Estimates for ideal, clean interfaces

We ran surrogate r2SCAN+rVV10 on Ca(111) on BeAl₂O₄(101) (remark: this method failed a lab check: a work of adhesion's change between two substrates) and found that its work of separation is 1.61 J/m².

When YP(100) [Fm3̄m] with a SmRh(100) [Pm3̄m] overlayer is calculated with surrogate r2SCAN+rVV10, the work of separation is 2.41 J/m².